C18H18CoN8O16 [P-1] was studied in ML-r2SCAN+rVV10, where its ΔE to next VB (same spin) equals 0.056 eV.
LiCa3IrO6 [Cm] was studied in ML-r2SCAN meta-GGA, where its ΔE to next VB (same spin) equals 0.053 eV.
Within ML-r2SCAN meta-GGA, potassium tetrafluorocuprate(II) [P21/c] is found to have a ΔE to next VB (same spin) of 0.001 eV.
Within ML-r2SCAN meta-GGA, Fr2RbEuF6 [P4/mmm] is found to have a ΔE to next VB (same spin) of 0.000 eV.
C14F14CuN8O12 [P-1] was studied in ML-r2SCAN+rVV10, where its ΔE to next VB (same spin) equals 0.518 eV.
KNi(SO4)F [Pna21] was studied in ML-r2SCAN+U, where its ΔE to next VB (same spin) equals 0.002 eV.
Within ML-r2SCAN+U, SrVF6 [R-3] is found to have a ΔE to next VB (same spin) of 2.275 eV.
Ba4CuIr2O9 [P1] was studied in ML-r2SCAN meta-GGA, where its ΔE to next VB (same spin) equals 0.034 eV.
RbCuNpSe3 [Cmcm] was studied in ML-r2SCAN+rVV10, where its ΔE to next VB (same spin) equals 0.016 eV.
NiGaPmO4 [Imma] was studied in ML-r2SCAN+U, where its ΔE to next VB (same spin) equals 0.152 eV.
Within ML-r2SCAN+U, ordered CeOBr0.5Cl0.5 [P4mm] is found to have a ΔE to next VB (same spin) of 0.063 eV.
Within ML-r2SCAN+U, PbCo(SeO3)2 [Pna21] is found to have a ΔE to next VB (same spin) of 0.004 eV.